Task: estimate the ML-r²SCAN+rVV10 result for a stack of two NbTe2I2 monolayers (remark: this method failed a lab check).
Answer: interlayer separation energy 0.238 J/m²

Q: What does ML-r²SCAN+rVV10 give for Fm-3m Al(100)/I-4 Cu2ZnSnSe4(100) (remark: this method failed a lab check)?
A: The work of interfacial separation is 1.19 J/m².

Q: What does ML-PBEsol give for KSe9 (space group C2)?
A: The bulk modulus is 13.5 GPa.

Task: estimate the ML-DD-RSH-CAM with spin-orbit coupling result for V2Zn2O7 (space group C2/c).
Answer: estimated bandgap energy 5.63 eV